Estimated by a model fitted to DFT

ML-predicted r2SCAN+rVV10 run on ThOS(001) on top of RuS2(100) finished: work of separation = 1.7 J/m²